Estimated by a model fitted to DFT

Task: estimate the ML-r2SCAN+rVV10 result for cubic LaPd₃(110) on face-centered cubic Pt(111).
Answer: work of separation (WoS) 3.48 J/m²

Q: What does ML-r2SCAN+rVV10 give for Cmcm YGe3(010) on I4/mmm Ba2PbO4(110) (remark: this method failed a lab check: work of separation)?
A: The work of separation (WoS) is 3 J/m².